monoclinic Li4Ti11O24 (No. 6); ML-r²SCAN; clamped-ion polarisability: 53.7 Å³ per formula unit
rhombohedral Tb3Er3GaBiO12 (No. 166); ML-HSE; clamped-ion polarisability: 32.3 Å³ per formula unit
triclinic Tb2SbTe2SeN (No. 1); ML-HSE; clamped-ion polarisability: 33.9 Å³ per formula unit
LaNbO3(SeO3) (P-1); ML-HSE; clamped-ion polarisability: 15.2 Å³ per formula unit
cubic Cs2HfBr6 (No. 225); ML-r²SCAN and r²SCAN+rVV10; clamped-ion polarisability: 32.6 Å³ per formula unit
rhombohedral Al2CrO4F (No. 166); ML-r²SCAN+U+rVV10 and HSE06; clamped-ion polarisability: 7.7 Å³ per formula unit
trigonal MgAlSiH (No. 156); ML-HSE; clamped-ion polarisability: 11.8 Å³ per formula unit
triclinic Sc5Y11O24 (No. 1); ML-HSE; clamped-ion polarisability: 65.4 Å³ per formula unit
NdAl3C3 (P63/mmc); ML-HSE; clamped-ion polarisability: 16.8 Å³ per formula unit
monoclinic La2(SO4)3 (No. 15); ML-r²SCAN; clamped-ion polarisability: 22.0 Å³ per formula unit
rhombohedral ScSiSe3 (No. 148); ML-r²SCAN and r²SCAN+rVV10; clamped-ion polarisability: 19.7 Å³ per formula unit
orthorhombic NaInF4 (No. 60); ML-HSE; clamped-ion polarisability: 5.00 Å³ per formula unit
FrRbHfZr2Se8 (C2/m); ML-HSE; clamped-ion polarisability: 60.6 Å³ per formula unit
tetragonal Ca2CoF6 (No. 136); ML-r²SCAN+U and HSE06; clamped-ion polarisability: 8.3 Å³ per formula unit
Mg2ZnSe2S (Cmc21); ML-HSE; clamped-ion polarisability: 18.3 Å³ per formula unit
triclinic Ca5Al6Ga4S20 (No. 2); ML-r²SCAN; clamped-ion polarisability: 82 Å³ per formula unit
tetragonal TlTaO4 (No. 88); ML-HSE; clamped-ion polarisability: 10.1 Å³ per formula unit
tetragonal Na2AgP (No. 112); ML-HSE; clamped-ion polarisability: 14.2 Å³ per formula unit
triclinic Se12H10Cl2HgN2O4 (No. 2); ML-HSE; clamped-ion polarisability: 56.6 Å³ per formula unit
orthorhombic Sr3WO5Br2 (No. 19); ML-r²SCAN; clamped-ion polarisability: 23.6 Å³ per formula unit
monoclinic ZnIn2S2Se2 (No. 5); ML-HSE; clamped-ion polarisability: 26.8 Å³ per formula unit
wurtz-stannite Cu2MgSiS4; ML-HSE; clamped-ion polarisability: 21.3 Å³ per formula unit
Ag4SiSe4 (Cm); ML-HSE; clamped-ion polarisability: 34.3 Å³ per formula unit
tetragonal Mg2FeS3Br (No. 129); ML-r²SCAN+U+rVV10 and HSE06; clamped-ion polarisability: 21.2 Å³ per formula unit
orthorhombic Sb(SO4)F3 (No. 19); ML-r²SCAN and r²SCAN+rVV10; clamped-ion polarisability: 9.2 Å³ per formula unit
B2(SO4)3 (C2/c); ML-r²SCAN; clamped-ion polarisability: 15.4 Å³ per formula unit
orthorhombic BiCoO3 (No. 62); ML-HSE; clamped-ion polarisability: 9.7 Å³ per formula unit
orthorhombic SrSn2Te3 (No. 26); ML-r²SCAN and r²SCAN+rVV10; clamped-ion polarisability: 42.8 Å³ per formula unit
SrSn3Se4 (Pm); ML-r²SCAN and r²SCAN+rVV10; clamped-ion polarisability: 41.2 Å³ per formula unit
monoclinic TaVO5 (No. 14); ML-HSE; clamped-ion polarisability: 13.6 Å³ per formula unit
rhombohedral Ca3GaRhO6 (No. 160); ML-HSE; clamped-ion polarisability: 16.0 Å³ per formula unit
monoclinic Ba2LaNa5S6 (No. 4); ML-HSE; clamped-ion polarisability: 41.2 Å³ per formula unit